ML estimates for real and hypothetical materials:

CdHPO3 in R-3
functional: ML-r2SCAN+U
effective mass of a hole (m*h): 4.2 m_0

SrMg30CoO32 (strontium magnesium cobalt oxide) in P4/mmm
functional: ML-r2SCAN+U
effective mass of a hole (m*h): 16.9 m_0

Ca2GaNbO6 (calcium gallium niobium oxide) in C2/m
functional: ML-DFT-r2SCAN
effective mass of a hole (m*h): 2.08 m_0

C16H13IN2S in P-1
functional: ML-r2SCAN+rVV10
effective mass of a hole (m*h): 7.9 m_0

NaCsRuF6 (sodium cesium ruthenium fluoride) in P312
functional: ML-DFT-r2SCAN
effective mass of a hole (m*h): 39 m_0

KNiVO4 (potassium nickel vanadium oxide) in Cmcm
functional: ML-DFT-r2SCAN
effective mass of a hole (m*h): 2.99 m_0

ZnIn2Se4 in I-42m
functional: ML-r2SCAN+rVV10
effective mass of a hole (m*h): 0.67 m_0

Ca7Hf8CuO24 (calcium hafnium copper oxide) in C2
functional: ML-r2SCAN, averaged at 300 K, over all directions
average hole effective mass: 17.6 m_0